BiNaSiO5 (space group Cc) by ML-DFT-r2SCAN → ΔE_f -1.9 eV per atom
CaMnTiNb3O12 (space group Cc), at a temperature of 300 K by ML-r2SCAN+U → isotopically pure lattice thermal conductivity 2.1 W m⁻¹ K⁻¹
AuCu2Mg3Nb3 (space group P-62m) by ML-DFT-r2SCAN → modulus of rigidity (G) 53 GPa
Ba2Rb2O3 (space group P2_1/c) by ML-DFT-r2SCAN → modulus of rigidity (G) 10 GPa
amorphous P72Nb28 oxide by ML-r2SCAN with HSE06's shift (remark: a learned potential made the glass; this method failed a lab check) → predicted band gap energy by the Tauc method 4.3 eV
PdNb2Se2S4(111) (space group C2/m) by ML-r2SCAN+rVV10 → surface formation energy 0.4 J m⁻²
Ni5Sc5Sr5Se6S9 (space group Amm2) by ML-DFT-r2SCAN → ΔE_f -1.7 eV per atom
sodium(110)/spinel-type zinc aluminate (001) interface by ML-r2SCAN+rVV10 (remark: this method failed a lab check) → reversible work per unit area to separate the interface into two free surfaces 0.6 J m⁻²
4H-SiC channel with an Y0.9Si0.1O1.55 dielectric by ML-r2SCAN with hybrid band edges (remark: a learned potential made the glass; this method failed a lab check) → electron barrier height 0.3 eV
crystalline ScTiN2/alumina gate stack, with 2 interfacial O atoms per nm² by ML-DFT-r2SCAN (remark: a learned potential made the glass; this method failed a lab check) → metal gate effective work function 4.8 eV
MgCs2Si2F14 (space group Fddd) by ML-r2SCAN and HSE06 → electronic dielectric constant 1.9
ordered YSn0.25Si0.75 (space group Pmm2) by ML-DFT-r2SCAN → ΔE_f -0.9 eV per atom
amorphous SiO2/HfO2 gate stack with 75% Mg–25% Tb oxide dipole layer by ML-DFT-r2SCAN (remark: a learned potential made the glass; this method failed a lab check; the HfO2 is largely crystalline) → ΔVt -0.36 V
Ti2Cu3 on β-Ga2O3(100) by ML-r2SCAN with HSE06 band edges (remark: this method failed a lab check) → electron Schottky barrier 0.1 eV
tungsten carbide (10-10)/cobalt disilicide (111) by ML-r2SCAN+rVV10 (remark: this method failed a lab check) → work per unit area to separate the interface into two free surfaces 3.5 J m⁻²
La3Ir on amorphous HfSiO4 by ML-DFT-r2SCAN (remark: a learned potential made the glass; this method failed a lab check) → metal gate effective work function 3.7 eV